These calculated values have been blurred a little, so none is exact.

Entry for the O–Te complex (O_As–Te_As) in zinc-blende AlAs (F-43m, cubic) (remark: the host may rearrange around O_As–Te_As(0)): approximate HSE06 binding energy (positive if they attract) (between neutral defects) = 1.75 eV.
Using approximate HSE06, we find that the binding energy (positive if they attract) (between neutral defects) for the C–C complex (C_As–C_As) in zinc-blende GaAs is -0.42 eV.
System: the Sn–F complex (Sn_Si–F_i) in quartz (SiO2) (P3_221, trigonal) (remark: Sn_Si–F_i can rearrange into a lower defect; F_i can rearrange into a lower defect); functional: approximate HSE06; binding energy (positive if they attract) (between neutral defects): 0.76 eV.
Method: approximate HSE06; property: binding energy (positive if they attract) (between neutral defects); structure: the F–In complex (F_O–In_Zn) in wurtzite ZnO; value: about -0.44 eV.
With the approximate HSE06 functional, the binding energy (positive if they attract) (between neutral defects) for Li on Ga's site next to interstitial Li in wurtzite GaN (P63mc) works out to 3.51 eV.
When Mg on Si's site next to interstitial O in beta-Si3N4 (P63/m) (remark: Mg_Si–O_i(0) can rearrange into a lower defect; Mg_Si–O_i can rearrange into a lower defect) is treated with approximate HSE06, the binding energy (positive if they attract) (between neutral defects) is 1.21 eV.
System: the H–H complex (H_i–H_i) in diamond-cubic Ge; functional: approximate HSE06; binding energy (positive if they attract) (between neutral defects): 2.92 eV.
Question: For the Ge–In complex (Ge_Ga–In_Ga) in wurtzite GaN, what is the binding energy (positive if they attract) (between neutral defects) in approximate HSE06? Answer: 0.28 eV.
For the Al–Zn complex (Al_In–Zn_In) in bixbyite In2O3, approximate HSE06 gives the binding energy (positive if they attract) (between neutral defects) as 0.1 eV.
For reference, the approximate HSE06 binding energy (positive if they attract) (between neutral defects) for the Al–As complex (Al_Ge–As_Ge) in tetragonal GeO2 is 3.62 eV.
For a system consisting of the B–F complex (B_Be–F_O) in wurtzite BeO (remark: B_Be–F_O can rearrange into a lower defect), the approximate HSE06 binding energy (positive if they attract) (between neutral defects) is about 3.2 eV.
We consider the Se–Zn complex (Se_As–Zn_Ga) in ZB GaAs, for which the approximate HSE06 binding energy (positive if they attract) (between neutral defects) is about 2.1 eV.
The predicted binding energy (positive if they attract) (between neutral defects) for the Si–Ta complex (Si_Hf–Ta_Hf) in HfO2 (Pca2_1, orthorhombic), using approximate HSE06, is -0.36 eV.
